Surrogate-model predictions

{"compound": "W2C(010) [Pbcn] on top of TaB2(0001) [P6/mmm]", "method": "ML-estimated r²SCAN+rVV10", "work of separation W_sep [J/m^2]": 5.57}
{"compound": "R-3m Bi(01-12) on C2/m In2Ge2O7(010)", "method": "ML-estimated r²SCAN+rVV10", "remark": "this method failed a lab check: work of separation", "work of separation W_sep [J/m^2]": 0.8}
{"compound": "SrHg(100) [Pm-3m] on top of CaTe(100) [Fm-3m]", "method": "ML-estimated r²SCAN+rVV10", "remark": "this method failed a lab check: work of separation", "work of separation W_sep [J/m^2]": 0.61}
{"compound": "Fm-3m Al(100) on P4/mmm MnPd(110)", "method": "ML-estimated r²SCAN+rVV10", "work of separation W_sep [J/m^2]": 3.33}
{"compound": "NbPd3(001) [I4/mmm] on top of HoTe(100) [Fm-3m]", "method": "ML-estimated r²SCAN+rVV10", "work of separation W_sep [J/m^2]": 2.48}
{"compound": "YZn(100) [Pm-3m] on top of PdCoO2(01-12) [R-3m]", "method": "ML-estimated r²SCAN+rVV10", "work of separation W_sep [J/m^2]": 3.7}
{"compound": "Si(110) [Fd-3m] on top of TlBr(100) [Pm-3m]", "method": "ML-estimated r²SCAN+rVV10", "work of separation W_sep [J/m^2]": 0.74}
{"compound": "P213 CoSi(110) on P63/mmc PtSn(10-11)", "method": "ML-estimated r²SCAN+rVV10", "work of separation W_sep [J/m^2]": 2.61}
{"compound": "F-43m CdTe(110) on Pm-3m KZnF3(110)", "method": "ML-estimated r²SCAN+rVV10", "work of separation W_sep [J/m^2]": 0.32}
{"compound": "P3121 IrGe4(10-10) on I41md NbAs(101)", "method": "ML-estimated r²SCAN+rVV10", "work of separation W_sep [J/m^2]": 2.32}
{"compound": "ZrC(100) [Fm-3m] on top of SiO2(100) [P4_12_12]", "method": "ML-estimated r²SCAN+rVV10", "remark": "this method failed a lab check: work of separation", "work of separation W_sep [J/m^2]": 2.1}
{"compound": "Pnma SrRuO3(100) on I4/mcm Ta2B(101)", "method": "ML-estimated r²SCAN+rVV10", "work of separation W_sep [J/m^2]": 4.13}